Estimated by a model fitted to DFT

| compound | symmetry | case | method | Eb for neutral defects (isolated defects minus complex) [eV] |
|---|---|---|---|---|
| monoclinic HfO2 | P21/c | Ca on Hf's site next to P on O's site | ML-predicted DFT-HSE06 | 4.13 |